Estimated by a model fitted to DFT

ML-estimated HSE gives fluorine in an interstitial position paired with carbon in an interstitial position (F_i–C_i) in monoclinic HfO2 (remark: shallow levels aren't counted) an acceptor level (0/−) above E_v of 3.37 eV.